Machine-learning estimates for real and hypothetical materials (not simulated directly).

According to ML-r2SCAN, Si$_{7}$Pd$_{5}$ (C2/m, no. 12) has a width of the photon-energy range with hyperbolic dispersion of 0.00 eV.
At the ML-r2SCAN level, MgLaCu2Si2 (P-3m1) shows a width of the photon-energy range with hyperbolic dispersion of 0.00 eV.
According to ML-r2SCAN+rVV10, SrAuVSe$_{3}$ (P2$_{1}$/m, no. 11) has a width of the photon-energy range with hyperbolic dispersion of 0.00 eV.
According to ML-r2SCAN, Sr3Sc3Zn2Al (P-62m) has a width of the photon-energy range with hyperbolic dispersion of 0.00 eV.
According to ML-r2SCAN, Mg$_{2}$Pt$_{2}$Al (Immm, no. 71) has a width of the photon-energy range with hyperbolic dispersion of 0.00 eV.
According to ML-r2SCAN, MnIr$_{3}$Al$_{4}$ (C2/m, no. 12) has a width of the photon-energy range with hyperbolic dispersion of 0.00 eV.
At the ML-r2SCAN level, Zr2SAs (P63/mmc) shows a width of the photon-energy range with hyperbolic dispersion of 0.00 eV.
At the ML-r2SCAN level, Ba5Rh2Zn5 (C2/m) shows a width of the photon-energy range with hyperbolic dispersion of 0.00 eV.